# Surrogate-model predictions for materials that may not exist

We ran ML-PBEsol on a tetragonal La2Pt3GaAl4(1 1 2) slab in P-4m2 and found that its electron work function is 3.8 eV. When a hexagonal Ti5Ga3(10-12) slab in P6_3/mcm is calculated with ML-r2SCAN, the electron work function is 4.2 eV. We ran ML-r2SCAN on the (20-3) surface of V2Mn2C3 in C2/m and found that its electron work function is 4.2 eV. We ran ML-r2SCAN on a hexagonal In2AuGa(10-10) slab in P6_3/mmc and found that its electron work function is 4.1 eV.